Surrogate-model predictions

We ran ML-r²SCAN+rVV10 on a film of SrRuO₃(010) on HfSi(110) and found that its work of separation is 3.38 J/m^2.
We ran ML-r²SCAN+rVV10 on a film of Ba₂NF(101̄4) on Sr₂ZnN₂(001) and found that its work of separation is 1.15 J/m^2.
We ran ML-r²SCAN+rVV10 on Im-3m Cr(110) on Fm-3m TbAs(100) and found that its work of separation is 2.5 J/m^2.
When a film of TiSi(110) on MgCu₂(100) is calculated with ML-r²SCAN+rVV10, the work of separation is 2.58 J/m^2.
When a film of Cs₂PtCl₆(110) on PtS(101) is calculated with ML-r²SCAN+rVV10, the work of separation is 0.28 J/m^2.
When a film of PtSn₂(111) on YGe₃(001) is calculated with ML-r²SCAN+rVV10, the work of separation is 1.23 J/m^2.
When a film of HfSi(001) on ferroelectric orthorhombic ZrO₂(100) is calculated with ML-r²SCAN+rVV10 (remark: this method failed a lab check: work of separation), the work of separation is 1.91 J/m^2.
We ran ML-r²SCAN+rVV10 on a film of PdCoO₂(0001) on rhombohedral InSe(0001) (remark: this method failed a lab check: work of separation) and found that its work of separation is 1.78 J/m^2.
When Na(110) on Sr-ended SrZrO3(101) (orthorhombic perovskite structure) is calculated with ML-r²SCAN+rVV10 (remark: this method failed a lab check: a work of adhesion's change between two substrates), the work of separation is 0.51 J/m^2.
When a film of V₃Sb(111) on RhSi(111) is calculated with ML-r²SCAN+rVV10, the work of separation is 4.92 J/m^2.
We ran ML-r²SCAN+rVV10 on a film of Y₄C₅(100) on Pt(100) and found that its work of separation is 3.28 J/m^2.
When a film of Ti₅Si₃(101̄0) on Ni₂Si(001) is calculated with ML-r²SCAN+rVV10, the work of separation is 4.65 J/m^2.
We ran ML-r²SCAN+rVV10 on a film of InGaAs₂(100) [zincblende (110)] on LiI(110) and found that its work of separation is 0.6 J/m^2.
We ran ML-r²SCAN+rVV10 on a film of HfTe₃(001) on ZnSe(100) (remark: this method failed a lab check: work of separation) and found that its work of separation is 0.39 J/m^2.
We ran ML-r²SCAN+rVV10 on P4/mmm CoPt(100) on Fm-3m Ca(110) and found that its work of separation is 3.67 J/m^2.
We ran ML-r²SCAN+rVV10 on a film of MgAu(111) on hexagonal Co(0001) and found that its work of separation is 2.72 J/m^2.